Surrogate-model predictions

Crystal & Theory & Remark & Work of separation [J/m²] \\
\hline
hexagonal Y$_5$Ge$_3$ (10$\bar{1}$0)/hexagonal CrSi$_2$ (10$\bar{1}$0) interface & ML-predicted r²SCAN+rVV10 & this method failed a lab check: work of separation & 3.49 \\
CuAu-type NbIr (101)/rhombohedral LaCuO$_2$ (01$\bar{1}$2) interface & ML-predicted r²SCAN+rVV10 & this method failed a lab check: work of separation & 1.86 \\
face-centered cubic Pt (111)/hexagonal Pt$_2$B (0001) interface & ML-predicted r²SCAN+rVV10 & - & 3.86 \\
hexagonal Zn (10$\bar{1}$0)/tetragonal Hf$_2$Si (001) interface & ML-predicted r²SCAN+rVV10 & - & 3.45 \\
cubic PtAl (100)/rhombohedral TlErS$_2$ (0001) interface & ML-predicted r²SCAN+rVV10 & this method failed a lab check: work of separation & 0.49 \\
In (101)/C (0001) (graphite type) & ML-predicted r²SCAN+rVV10 & this method failed its lab check & 0.25 \\
P63/mmc AuSn(10-11) on P63/mmc Co(10-10) & ML-predicted r²SCAN+rVV10 & - & 2.81 \\
MgCu2-type NdPt$_2$ (100)/TiSi$_2$ (010) [Cmcm] interface & ML-predicted r²SCAN+rVV10 & - & 3.54 \\
Cmcm CaSO4(001) on I41/amd TbPO4(100) & ML-predicted r²SCAN+rVV10 & - & 0.92 \\
monoclinic Ba$_2$Bi$_2$O$_5$ (100)/rhombohedral CaUO$_4$ (01$\bar{1}$2) interface & ML-predicted r²SCAN+rVV10 & - & 0.72 \\
hexagonal LiPd (10$\bar{1}$0)/orthorhombic CaTi$_2$O$_4$ (021) interface & ML-predicted r²SCAN+rVV10 & - & 3.11 \\
cubic RuAl (111)/hexagonal MoC (10$\bar{1}$0) interface & ML-predicted r²SCAN+rVV10 & - & 4.83 \\
hexagonal NiAs (10$\bar{1}$0)/cubic RuGe (100) interface & ML-predicted r²SCAN+rVV10 & this method failed a lab check: work of separation & 2.21 \\
CaCu5-type YCo$_5$ (10$\bar{1}$0)/MAX-phase Zr$_2$InN (0001) interface & ML-predicted r²SCAN+rVV10 & - & 4.68 \\
Au (001)/Pt-terminated delafossite-type PtCoO$_2$ (0001) & ML-predicted r²SCAN+rVV10 & this method has passed no lab check, and failed one on pairs that react & 3.96 \\
monoclinic TaAs$_2$ (10$\bar{1}$)/orthorhombic SrSn (010) interface & ML-predicted r²SCAN+rVV10 & - & 1.11 \\
face-centered cubic Pd (100)/monoclinic Y$_2$GeO$_5$ (20$\bar{1}$) interface & ML-predicted r²SCAN+rVV10 & this method failed a lab check: work of separation & 1.25 \\
cubic Ba$_3$SnO (110)/3C-Ag (110) interface & ML-predicted r²SCAN+rVV10 & - & 1.26 \\
cubic K$_2$SnCl$_6$ (111)/tetragonal TbPO$_4$ (100) interface & ML-predicted r²SCAN+rVV10 & - & 0.55 \\
hexagonal Pt$_2$Si$_3$ (0001)/tetragonal Cu$_2$S (102) interface & ML-predicted r²SCAN+rVV10 & this method failed a lab check: work of separation & 1.74 \\
Pmc21 AlGaN2(100) [wurtzite (11-20)] on R-3m CuCrO2(01-12) & ML-predicted r²SCAN+rVV10 & - & 1.66 \\
AlB2-type YbSi$_2$ (11$\bar{2}$0)/hexagonal CdS (10$\bar{1}$0) interface & ML-predicted r²SCAN+rVV10 & this method failed a lab check: work of separation & 1 \\
CsCl-type VTc (110)/MgCu2-type ScNi$_2$ (110) interface & ML-predicted r²SCAN+rVV10 & - & 4.62 \\
P-6m2 WC(11-20) on Fm-3m Ni(100) & ML-predicted r²SCAN+rVV10 & - & 4.79 \\